Surrogate-model predictions

Calculations on a missing B atom complexed with Ta substituting for B in c-BN with ML-predicted HSE yield a binding energy of the complex for $\mathrm{Ta_{B}}^{1+}$ + $\mathrm{V_{B}}^{3-}$ ⇌ ($\mathrm{Ta_{B}}$–$\mathrm{V_{B}}$)$^{2-}$ (isolated defects minus complex) of 3.67 eV. With ML-predicted HSE, we obtain for Zr on Ga's site next to interstitial F in wurtzite GaN (space group P63mc) a binding energy of the complex for Fermi level at the conduction band minimum (isolated defects minus complex) of 1.04 eV. With estimated HSE, we obtain for an interstitial vanadium atom complexed with Br substituting for Si in zinc-blende Si$_{0.5}$Ge$_{0.5}$ (an ordered alloy) a binding energy of the complex for neutral pair from neutral constituents (isolated defects minus complex) of 1.32 eV. With estimated HSE, we obtain for S substituting for O complexed with N substituting for O in bixbyite In$_2$O$_3$ (space group Ia$\bar{3}$) a binding energy of the complex for $\mathrm{N_{O}}^{3+}$ + $\mathrm{S_{O}}^{2+}$ ⇌ ($\mathrm{N_{O}}$–$\mathrm{S_{O}}$)$^{5+}$ (isolated defects minus complex) of -0.35 eV. With estimated HSE, we obtain for an interstitial Cr atom complexed with an interstitial C atom in ZB GaAs a binding energy of the complex for Fermi level at the valence band maximum (isolated defects minus complex) of 0.66 eV. Calculations on W substituting for Si complexed with Nb substituting for Hf in Hf1 O4 Si1 (space group I4$_1$/amd) with ML-estimated HSE yield a binding energy of the complex for $\mathrm{Nb_{Hf}}^{1-}$ + $\mathrm{W_{Si}}^{1-}$ ⇌ ($\mathrm{Nb_{Hf}}$–$\mathrm{W_{Si}}$)$^{2-}$ (isolated defects minus complex) of 0.6 eV. Calculations on Bi on C's site next to P on Si's site in 3C-SiC (space group F-43m) with ML-HSE yield a binding energy of the complex for $\mathrm{Bi_{C}}^{0}$ + $\mathrm{P_{Si}}^{1+}$ ⇌ ($\mathrm{Bi_{C}}$–$\mathrm{P_{Si}}$)$^{1+}$ (isolated defects minus complex) of 0.59 eV. Calculations on interstitial Cr next to interstitial Cr in rutile GeO2 (space group P42/mnm) with ML-estimated HSE yield a binding energy of the complex for $\mathrm{Cr_{i}}^{0}$ + $\mathrm{Cr_{i}}^{0}$ ⇌ ($\mathrm{Cr_{i}}$–$\mathrm{Cr_{i}}$)$^{0}$ (isolated defects minus complex) of 1.58 eV. Calculations on Zn substituting for La complexed with Be substituting for La in hexagonal La$_2$O$_3$ (space group P$\bar{3}$m1) with estimated HSE yield a binding energy of the complex for $\mathrm{Be_{La}}^{1+}$ + $\mathrm{Zn_{La}}^{1+}$ ⇌ ($\mathrm{Be_{La}}$–$\mathrm{Zn_{La}}$)$^{2+}$ (isolated defects minus complex) of 0.99 eV. With ML-predicted HSE, we obtain for Mg on Ga's site next to Si on Ga's site in CuAu-I ordered InGaAs2 (space group P-4m2) (an ordered alloy) a binding energy of the complex for neutral pair from neutral constituents (isolated defects minus complex) of 0.92 eV. With surrogate HSE, we obtain for Te substituting for O complexed with Sb substituting for In in Ga1 In1 O4 Zn1 (space group P2/m) (an ordered alloy) a binding energy of the complex for $\mathrm{Sb_{In}}^{2+}$ + $\mathrm{Te_{O}}^{0}$ ⇌ ($\mathrm{Sb_{In}}$–$\mathrm{Te_{O}}$)$^{2+}$ (isolated defects minus complex) of 0.02 eV. With estimated HSE, we obtain for Sb on Si's site next to interstitial Mn in diamond cubic Si (space group Fd-3m) a binding energy of the complex for neutral pair from neutral constituents (isolated defects minus complex) of 0.2 eV. With estimated HSE, we obtain for an interstitial Cl atom complexed with Te substituting for O in Mg1 O1 (space group Fm$\bar{3}$m) a binding energy of the complex for $\mathrm{Te_{O}}^{0}$ + $\mathrm{Cl_{i}}^{1+}$ ⇌ ($\mathrm{Te_{O}}$–$\mathrm{Cl_{i}}$)$^{1+}$ (isolated defects minus complex) of 0.76 eV. With estimated HSE, we obtain for Fe substituting for Hf complexed with C substituting for O in m-HfO$_2$ a binding energy of the complex for Fermi level at the host's own trapped hole's level (isolated defects minus complex) of 0.54 eV. With surrogate HSE, we obtain for a vacancy of C next to interstitial Cl in C (space group Fd-3m) a binding energy of the complex for $\mathrm{V_{C}}^{1-}$ + $\mathrm{Cl_{i}}^{1+}$ ⇌ ($\mathrm{V_{C}}$–$\mathrm{Cl_{i}}$)$^{0}$ (isolated defects minus complex) of 7.7 eV. Calculations on an interstitial Li atom complexed with Cd substituting for Zn in wurtzite ZnO (space group P6$_3$mc) with ML-HSE yield a binding energy of the complex for neutral pair from neutral constituents (isolated defects minus complex) of 0.11 eV. With surrogate HSE, we obtain for an interstitial Mn atom complexed with S substituting for O in beta-Ga$_2$O$_3$ a binding energy of the complex for $\mathrm{S_{O}}^{4+}$ + $\mathrm{Mn_{i}}^{2+}$ ⇌ ($\mathrm{S_{O}}$–$\mathrm{Mn_{i}}$)$^{6+}$ (isolated defects minus complex) of -1.87 eV. With ML-predicted HSE, we obtain for O substituting for S complexed with Ca substituting for W in 2H-WS$_2$ (space group P6$_3$/mmc) a binding energy of the complex for neutral pair from neutral constituents (isolated defects minus complex) of 1.06 eV. With ML-predicted HSE, we obtain for Sr on Si's site next to interstitial N in alpha-quartz SiO2 (space group P3221) a binding energy of the complex for Fermi level in the middle of the gap (isolated defects minus complex) of 2.34 eV. With estimated HSE, we obtain for an interstitial C atom complexed with C substituting for N in wurtzite AlN a binding energy of the complex for $\mathrm{C_{N}}^{1-}$ + $\mathrm{C_{i}}^{1+}$ ⇌ ($\mathrm{C_{N}}$–$\mathrm{C_{i}}$)$^{0}$ (isolated defects minus complex) of 2.34 eV. Calculations on a vacancy of O next to interstitial Mn in Si2N2O (space group Cmc21) with surrogate HSE yield a binding energy of the complex for Fermi level at the conduction band minimum (isolated defects minus complex) of 1.35 eV. With estimated HSE, we obtain for an interstitial Cu atom complexed with Be substituting for Zr in m-ZrO$_2$ a binding energy of the complex for $\mathrm{Be_{Zr}}^{2-}$ + $\mathrm{Cu_{i}}^{1-}$ ⇌ ($\mathrm{Be_{Zr}}$–$\mathrm{Cu_{i}}$)$^{3-}$ (isolated defects minus complex) of 0.72 eV. With ML-predicted HSE, we obtain for I substituting for O complexed with B substituting for Hf in ordered Hf$_{0.5}$Zr$_{0.5}$O$_2$ (space group Pc) (an ordered alloy) a binding energy of the complex for Fermi level at the host's own trapped hole's level (isolated defects minus complex) of 4.1 eV. Calculations on Hf substituting for Al complexed with Ge substituting for Al in theta-Al$_2$O$_3$ with ML-HSE yield a binding energy of the complex for $\mathrm{Ge_{Al}}^{1-}$ + $\mathrm{Hf_{Al}}^{0}$ ⇌ ($\mathrm{Ge_{Al}}$–$\mathrm{Hf_{Al}}$)$^{1-}$ (isolated defects minus complex) of 0.91 eV. With ML-predicted HSE, we obtain for Mg substituting for W complexed with Al substituting for W in 2H-WSe$_2$ a binding energy of the complex for $\mathrm{Al_{W}}^{2-}$ + $\mathrm{Mg_{W}}^{1-}$ ⇌ ($\mathrm{Al_{W}}$–$\mathrm{Mg_{W}}$)$^{3-}$ (isolated defects minus complex) of 0.16 eV. With ML-predicted HSE, we obtain for C on As's site next to P on B's site in cubic BAs (space group F-43m) a binding energy of the complex for Fermi level at the conduction band minimum (isolated defects minus complex) of 0.92 eV. Calculations on Y substituting for Zn complexed with As substituting for Zn in zinc-blende ZnSe (space group F$\bar{4}$3m) with ML-predicted HSE yield a binding energy of the complex for neutral pair from neutral constituents (isolated defects minus complex) of 1.32 eV. Calculations on a missing Al atom complexed with Na substituting for La in rhombohedral perovskite LaAlO$_3$ with estimated HSE yield a binding energy of the complex for $\mathrm{Na_{La}}^{2-}$ + $\mathrm{V_{Al}}^{1+}$ ⇌ ($\mathrm{Na_{La}}$–$\mathrm{V_{Al}}$)$^{1-}$ (isolated defects minus complex) of 0.71 eV. Calculations on an interstitial K atom complexed with an interstitial Cr atom in zinc-blende ZnTe with surrogate HSE yield a binding energy of the complex for Fermi level at the valence band maximum (isolated defects minus complex) of -0.39 eV. With surrogate HSE, we obtain for a substitutional Zn dopant complexed with a substitutional Si dopant in Ge-I a binding energy of the complex for $\mathrm{Si_{Ge}}^{0}$ + $\mathrm{Zn_{Ge}}^{2-}$ ⇌ ($\mathrm{Si_{Ge}}$–$\mathrm{Zn_{Ge}}$)$^{2-}$ (isolated defects minus complex) of -0.05 eV. Calculations on an interstitial Mn atom complexed with C substituting for O in cubic Sc$_2$O$_3$ with ML-predicted HSE yield a binding energy of the complex for $\mathrm{C_{O}}^{2-}$ + $\mathrm{Mn_{i}}^{0}$ ⇌ ($\mathrm{C_{O}}$–$\mathrm{Mn_{i}}$)$^{2-}$ (isolated defects minus complex) of 0.73 eV. With surrogate HSE, we obtain for a missing F atom complexed with Li substituting for Ca in Ca1 F2 (space group Fm$\bar{3}$m) a binding energy of the complex for neutral pair from neutral constituents (isolated defects minus complex) of 7.17 eV.